## Mg3Ge9B36C in R3m
ML-r2SCAN, of the electrons alone, at long wavelengths results
RI: 3.08

## ZnPtAs$_2$O$_7$ in C222
ML-r2SCAN+U and HSE06 results
RI: 1.91

## Ho$_2$CaGeO$_6$ in P2$_1$/c
ML-HSE06, of the electrons alone, at long wavelengths results
RI: 1.92

## ZnInPS in C2/c
ML-HSEsol, of the electrons alone, at long wavelengths results
RI: 2.66

## LiAg$_2$AsTeS$_3$ in Pmn2$_1$
ML-r2SCAN, of the electrons alone, at long wavelengths results
RI: 2.71

## MnYAlS$_4$ in Imma
ML-hybrid DFT (HSE06) results
RI: 2.36

## LiScSnF$_6$ in P312
ML-hybrid DFT (HSE06) results
RI: 1.579

## Pb$_2$ZnGe$_2$O$_7$ in P4$_2$/mnm
ML-r2SCAN, of the electrons alone, at long wavelengths results
RI: 2.02

## Nb3Sb2Po5 in I-43m
ML-DFT (r2SCAN) results
RI: 4.81

## Lu$_2$CuAl$_4$HfO$_{12}$ in Pm
ML-HSE06, of the electrons alone, at long wavelengths results
RI: 1.94

## Mg$_2$P$_2$Se$_6$ in R$\bar{3}$
ML-hybrid DFT (HSE06) results
RI: 2.42

## Li$_3$AlN$_2$ (lithium aluminum nitride) in P4$_2$/mnm
ML-hybrid DFT (HSE06) results
RI: 2.03

## TbWO$_4$Br in P$\bar{1}$
ML-r2SCAN, of the electrons alone, at long wavelengths results
RI: 1.89

## BeCoO$_2$ in R$\bar{3}$m
ML-hybrid DFT (HSE06) results
RI: 1.99

## ordered Sr$_{0.75}$Ca$_{0.25}$O in Pm$\bar{3}$m
ML-r2SCAN, of the electrons alone, at long wavelengths results
RI: 1.87

## KNiBF6 in P-31c
ML-r2SCAN+U and HSE06 results
RI: 1.361

## TlGa$_2$AgGeS$_7$ in P$\bar{1}$
ML-r2SCAN and r2SCAN+rVV10 results
RI: 2.44

## Sr$_2$NH (strontium nitride hydride) in P2
ML-r2SCANh, of the electrons alone, at long wavelengths results
RI: 2.19

## IrTaSe in P2$_1$3
ML-DFT (r2SCAN) results
RI: 4.21

## Sc8NbV7O32 in P213
ML-r2SCAN, of the electrons alone, at long wavelengths results
RI: 2.14

## Ga2Se2S in I41md
ML-hybrid DFT (HSE06) results
RI: 2.26

## YTaO$_4$ (yttrium orthotantalate) in P2$_1$/c
ML-DFT (r2SCAN) results
RI: 2.16

## IrAsI in P2$_1$3
ML-hybrid DFT (HSE06) results
RI: 3.51

## Sr$_3$Ac$_2$SO$_9$ in P$\bar{3}$c1
ML-DFT (r2SCAN) results
RI: 1.92